Output of a DFT surrogate for materials that may not exist (not first-principles results).

ML-r²SCAN gives Be3Ti/amorphous Al2O3, with 4.5 interfacial O atoms per nm² (remark: a learned potential made the glass) an unrelaxed interfacial separation energy per unit area of 2.59 J m-2.
ML-r2SCAN+rVV10 gives monolayer MoTe2 on a NbSe2 electrode an unrelaxed separation energy per unit area of 0.35 J m-2.
ML-r2SCAN with HSE06's shift predicts that amorphous PbTeOx (Pb:Te = 56:44) (remark: a learned potential made the glass; this method failed a lab check) has an estimated E_g (Tauc) of 3.31 eV.
ML-PBEsol gives a (01-18) slab of Be4Ti3ScP4 (R-3m, no. 166) a work function of 4.11 eV.
ML-r²SCAN gives a dilute Mn solute in In (Im-3m) a solution energy relative to the elemental solute of 0.36 eV.
ML-r2SCAN with HSE06 band edges gives Zr on La's site in SrLa2Al2O7 (I4/mmm) (in the growth that favours it most) (remark: further charges may be stable) an energy of defect formation with the Fermi level at the gap centre of -0.03 eV.
ML-r2SCAN+rVV10 predicts that CdMg2Ca2GeCl12 (P21, no. 4) has an E_f of -2.06 eV atom⁻¹.
ML-r²SCAN predicts that MgCrO4 (magnesium chromate) (Cmcm, no. 63) (T/K = 300) has a κ_L (isotopically pure) of 9.7 W/mK.
ML-r²SCAN predicts that NaHgF3 (Pnma) has a shear modulus G of 15.1 GPa.
ML-r²SCAN predicts that a (100) slab of ZnAuPtMn (P4mm, no. 99) has a surface energy γ of 1.49 J m-2.
ML-r²SCAN predicts that amorphous niobium bismuth oxide (Bi/(Nb+Bi) = 0.18) (remark: a learned potential made the glass) has a total dielectric constant (electronic + ionic) of 25.8.
ML-r2SCAN with hybrid band edges gives an amorphous ScTaO4/3C-SiC gate stack (remark: a learned potential made the glass; this method failed a lab check) a conduction band offset (barrier for electrons) of 1.85 eV.
ML-r²SCAN gives a dilute Al solute in Mn (Fm-3m) a solution energy relative to the elemental solute of -0.75 eV.
ML-r2SCAN+rVV10 with HSE06 band edges predicts that Fm-3m LaH2(110) on P42/mnm FeF2(110) (remark: this method failed a lab check) has a Schottky barrier Φ_n of 1.41 eV.
ML-r²SCAN predicts that largely disordered SrIr on amorphous HfO2 with 4.5 O/nm² between them (remark: a learned potential made the glass; this method failed a lab check) has an eWF of 3.62 eV.
ML-HSE06 + spin-orbit coupling predicts that GaSb/In0.5Al0.5As0.5625Sb0.4375, pseudomorphic on GaSb(110) (remark: this method failed a lab check) has a VBM of GaSb relative to In0.5Al0.5As0.5625Sb0.4375 of 0.53 eV.